{"formula": "amorphous Au54Zr22Ti17Cu7", "xc": "ML-r2SCAN", "remark": "a learned potential made the glass", "energy of formation [eV atom⁻¹]": -0.4}
{"formula": "SiMgON glass (30.6 at.% Si, 7.7 at.% Mg, 47.5 at.% O and 14.2 at.% N)", "xc": "ML-r2SCAN+rVV10", "remark": "a learned potential made the glass", "energy of formation [eV atom⁻¹]": -2.5}
{"formula": "Ge-Sb-Te glass (34 at.% Sb and 28 at.% Te, balance Ge)", "xc": "ML-r2SCAN+rVV10", "remark": "a learned potential made the glass", "energy of formation [eV atom⁻¹]": 0.1}
{"formula": "hafnium zirconium magnesium oxide glass (Hf₀.₅₇Zr₀.₂₃Mg₀.₂O₁.₈)", "xc": "ML-r2SCAN+rVV10", "remark": "a learned potential made the glass", "energy of formation [eV atom⁻¹]": -3.6}
{"formula": "SiZrNaON glass (28 at.% Si, 8 at.% Zr, 4 at.% Na, 31.8 at.% O and 28.2 at.% N)", "xc": "ML-r2SCAN+rVV10", "remark": "a learned potential made the glass", "energy of formation [eV atom⁻¹]": -2.1}
{"formula": "ITZO glass (In:Zn:Sn = 47:42:11)", "xc": "ML-r2SCAN+rVV10", "remark": "a learned potential made the glass", "energy of formation [eV atom⁻¹]": -1.7}
{"formula": "silicon zirconium yttrium oxide glass (Si₀.₄₇Zr₀.₃₈Y₀.₁₅O₁.₉₂₅)", "xc": "ML-r2SCAN+rVV10", "remark": "a learned potential made the glass", "energy of formation [eV atom⁻¹]": -3.3}
{"formula": "Si-Te glass (43 at.% Te, balance Si)", "xc": "ML-r2SCAN+rVV10", "remark": "a learned potential made the glass", "energy of formation [eV atom⁻¹]": 0.1}
{"formula": "amorphous Zn67Ga33 oxide", "xc": "ML-r2SCAN+rVV10", "remark": "a learned potential made the glass", "energy of formation [eV atom⁻¹]": -1.7}
{"formula": "aluminum zirconium tantalum oxide glass (Al₀.₆Zr₀.₂₃Ta₀.₁₇O₁.₇₈₅)", "xc": "ML-r2SCAN+rVV10", "remark": "a learned potential made the glass", "energy of formation [eV atom⁻¹]": -3.3}
{"formula": "amorphous Ni54Zr24Hf22 oxide", "xc": "ML-r2SCAN+rVV10", "remark": "a learned potential made the glass", "energy of formation [eV atom⁻¹]": -2.8}
{"formula": "TiSiON glass (23.8 at.% Ti, 14 at.% Si, 35.5 at.% O and 26.7 at.% N)", "xc": "ML-r2SCAN+rVV10", "remark": "a learned potential made the glass", "energy of formation [eV atom⁻¹]": -2.3}
{"formula": "silicon aluminum phosphorus oxide glass (Si₀.₆₂Al₀.₃₄P₀.₀₄O₁.₈₅)", "xc": "ML-r2SCAN+rVV10", "remark": "a learned potential made the glass", "energy of formation [eV atom⁻¹]": -3.0}
{"formula": "amorphous Zn60W36Si4 oxide", "xc": "ML-r2SCAN+rVV10", "remark": "a learned potential made the glass", "energy of formation [eV atom⁻¹]": -2.0}
{"formula": "B-H-N-Hf glass (30 at.% H, 30 at.% N and 6 at.% Hf, balance B, density 1.649 g/cm³)", "xc": "ML-r2SCAN+rVV10", "remark": "a learned potential made the glass", "energy of formation [eV atom⁻¹]": -0.7}
{"formula": "amorphous Ti63Se18Te19", "xc": "ML-r2SCAN+rVV10", "remark": "a learned potential made the glass", "energy of formation [eV atom⁻¹]": -0.7}
{"formula": "amorphous Y45Al41Ni14 oxynitride with 10% N", "xc": "ML-r2SCAN+rVV10", "remark": "a learned potential made the glass", "energy of formation [eV atom⁻¹]": -3.2}
{"formula": "amorphous Se29Te71", "xc": "ML-r2SCAN+rVV10", "remark": "a learned potential made the glass", "energy of formation [eV atom⁻¹]": 0.1}
{"formula": "SiAlON glass (32.9 at.% Si, 9.8 at.% Al, 10.9 at.% O and 46.4 at.% N)", "xc": "ML-r2SCAN+rVV10", "remark": "a learned potential made the glass", "energy of formation [eV atom⁻¹]": -1.5}
{"formula": "amorphous Si48Y33Lu19 oxide", "xc": "ML-r2SCAN+rVV10", "remark": "a learned potential made the glass", "energy of formation [eV atom⁻¹]": -3.4}
{"formula": "In-Ge-Si-Sn glass (30 at.% Ge, 27 at.% Si and 12 at.% Sn, balance In)", "xc": "ML-r2SCAN+rVV10", "remark": "a learned potential made the glass", "energy of formation [eV atom⁻¹]": 0.1}
{"formula": "amorphous Ga30Si29Nb26Al15 oxide", "xc": "ML-r2SCAN+rVV10", "remark": "a learned potential made the glass", "energy of formation [eV atom⁻¹]": -2.7}
{"formula": "amorphous Zr73H27 at 1.704 g/cm³", "xc": "ML-r2SCAN+rVV10", "remark": "a learned potential made the glass", "energy of formation [eV atom⁻¹]": -0.2}
{"formula": "amorphous Ta45Zr55", "xc": "ML-r2SCAN", "remark": "a learned potential made the glass", "energy of formation [eV atom⁻¹]": 0.2}